A fitted model's guesses for possibly hypothetical materials (not first-principles results).

| crystal | theory | energy per unit interface area [J m⁻²] |
|---|---|---|
| TiNi₂Ga/AlP(001) contact | ML-r²SCAN | 0.68 |